Output of a DFT surrogate for materials that may not exist (not simulated directly).

Formula  Symmetry  Theory  E_onset (direct absorption, α = 1/μm) [eV]
C₁₅H₁₂BrN₃O  P2₁, no. 4  ML-r²SCAN+rVV10 shifted to the HSE06 gap  3.90
Be₂LaNbO₆  P2₁/c, no. 14  ML-r²SCAN shifted to the HSE06 gap  4.99
NaGa4F13  I-4  ML-r²SCAN shifted to the HSE06 gap  7.88
Ca₄PCl₅  C2/m, no. 12  ML-r²SCAN+rVV10 shifted to the HSE06 gap  2.83